Values estimated by a neural network for real and hypothetical materials (not calculations).

With ML-HSE06+SOC, we obtain for the junction between In₀.₂₅Al₀.₇₅As₀.₃₇₅Sb₀.₆₂₅ and InAlAs (31.25% In) (substrate: InAs(001)) (remark: this method failed a lab check) a band offset VBM(In₀.₂₅Al₀.₇₅As₀.₃₇₅Sb₀.₆₂₅) − VBM(In₀.₃₁₂₅Al₀.₆₈₇₅As) of 0.26 eV.

Calculations on the junction between InGaN (37.5% In) and InGaN (18.75% In) (substrate: GaN(10−10)) with ML-HSE06+SOC (remark: this method failed a lab check) yield a band offset VBM(In₀.₃₇₅Ga₀.₆₂₅N) − VBM(In₀.₁₈₇₅Ga₀.₈₁₂₅N) of 0.17 eV.

With ML-HSE06+SOC, we obtain for the junction between In₀.₀₆₂₅Al₀.₅Ga₀.₄₃₇₅As₀.₈₇₅P₀.₁₂₅ and InAlP (56.25% In) (substrate: GaAs(001)) (remark: this method failed a lab check) a band offset VBM(In₀.₀₆₂₅Al₀.₅Ga₀.₄₃₇₅As₀.₈₇₅P₀.₁₂₅) − VBM(In₀.₅₆₂₅Al₀.₄₃₇₅P) of 0.40 eV.

With ML-HSE06+SOC, we obtain for ZnTe/In0.1875Al0.8125As0.8125P0.1875 on InP(001) (remark: this method failed a lab check) a band offset VBM(ZnTe) − VBM(In₀.₁₈₇₅Al₀.₈₁₂₅As₀.₈₁₂₅P₀.₁₈₇₅) of 0.45 eV.

Calculations on Zn0.5625Cd0.4375Se/GaAs0.0625Sb0.9375 on GaAs0.0625Sb0.9375(001) with ML-HSE06+SOC (remark: this method failed a lab check) yield a band offset VBM(Zn₀.₅₆₂₅Cd₀.₄₃₇₅Se) − VBM(GaAs₀.₀₆₂₅Sb₀.₉₃₇₅) of -1.31 eV.

With ML-HSE06+SOC, we obtain for the junction between ZnS and AlPSb (6.25% Sb) (substrate: GaAs(110)) (remark: this method failed a lab check) a band offset VBM(ZnS) − VBM(AlP₀.₉₃₇₅Sb₀.₀₆₂₅) of -0.94 eV.

Calculations on the junction between In₀.₁₂₅Ga₀.₈₇₅As₀.₈₁₂₅P₀.₁₈₇₅ and GaPSb (31.25% Sb) (substrate: GaAs(001)) with ML-HSE06+SOC (remark: this method failed a lab check) yield a band offset VBM(In₀.₁₂₅Ga₀.₈₇₅As₀.₈₁₂₅P₀.₁₈₇₅) − VBM(GaP₀.₆₈₇₅Sb₀.₃₁₂₅) of -0.21 eV.

With ML-HSE06+SOC, we obtain for the junction between Hg₀.₁₂₅Mg₀.₈₇₅Se₀.₂₅Te₀.₇₅ and CdMgTe (31.25% Cd) (substrate: MgTe(001)) (remark: this method failed a lab check) a band offset VBM(Hg₀.₁₂₅Mg₀.₈₇₅Se₀.₂₅Te₀.₇₅) − VBM(Cd₀.₃₁₂₅Mg₀.₆₈₇₅Te) of -0.11 eV.

Calculations on the junction between In₀.₂₅Ga₀.₇₅As₀.₃₇₅P₀.₆₂₅ and AlAs (substrate: GaAs(001)) with ML-HSE06+SOC (remark: this method failed a lab check) yield a band offset VBM(In₀.₂₅Ga₀.₇₅As₀.₃₇₅P₀.₆₂₅) − VBM(AlAs) of 0.32 eV.

With ML-HSE06+SOC, we obtain for the junction between Hg₀.₀₆₂₅Cd₀.₉₃₇₅S₀.₇₅Te₀.₂₅ and InAs (substrate: GaSb(001)) (remark: this method failed a lab check) a band offset VBM(Hg₀.₀₆₂₅Cd₀.₉₃₇₅S₀.₇₅Te₀.₂₅) − VBM(InAs) of -0.60 eV.

With ML-HSE06+SOC, we obtain for the junction between Al₀.₆₈₇₅Ga₀.₃₁₂₅As₀.₈₇₅Sb₀.₁₂₅ and Al₀.₅₆₂₅Ga₀.₄₃₇₅As₀.₈₇₅Sb₀.₁₂₅ (substrate: InP(001)) (remark: this method failed a lab check) a band offset VBM(Al₀.₆₈₇₅Ga₀.₃₁₂₅As₀.₈₇₅Sb₀.₁₂₅) − VBM(Al₀.₅₆₂₅Ga₀.₄₃₇₅As₀.₈₇₅Sb₀.₁₂₅) of -0.07 eV.

Calculations on the junction between InGaAs (37.5% In) and ZnCdS (62.5% Zn) (substrate: GaAs(001)) with ML-HSE06+SOC (remark: this method failed a lab check) yield a band offset VBM(In₀.₃₇₅Ga₀.₆₂₅As) − VBM(Zn₀.₆₂₅Cd₀.₃₇₅S) of 1.56 eV.

With ML-HSE06+SOC, we obtain for the junction between AlAsP (31.25% P) and Si₀.₆₈₇₅Ge₀.₂₈₁₂₅Sn₀.₀₃₁₂₅ (substrate: Zn₀.₆₈₇₅Cd₀.₃₁₂₅S(001)) (remark: this method failed a lab check) a band offset VBM(AlAs₀.₆₈₇₅P₀.₃₁₂₅) − VBM(Si₀.₆₈₇₅Ge₀.₂₈₁₂₅Sn₀.₀₃₁₂₅) of -0.81 eV.

Calculations on the junction between AlAsP (6.25% P) and InAlP (87.5% In) (substrate: GaAs(110)) with ML-HSE06+SOC (remark: this method failed a lab check) yield a band offset VBM(AlAs₀.₉₃₇₅P₀.₀₆₂₅) − VBM(In₀.₈₇₅Al₀.₁₂₅P) of -0.22 eV.

With ML-HSE06+SOC, we obtain for the junction between InGaAs (31.25% In) and InAlAs (12.5% In) (substrate: GaP₀.₈₇₅Sb₀.₁₂₅(001)) (remark: this method failed a lab check) a band offset VBM(In₀.₃₁₂₅Ga₀.₆₈₇₅As) − VBM(In₀.₁₂₅Al₀.₈₇₅As) of 0.57 eV.

With ML-HSE06+SOC, we obtain for the junction between GeSn (12.5% Sn) and SiGe (3.125% Ge) (substrate: GaAs(110)) (remark: this method failed a lab check) a band offset VBM(Ge₀.₈₇₅Sn₀.₁₂₅) − VBM(Si₀.₉₆₈₇₅Ge₀.₀₃₁₂₅) of 0.84 eV.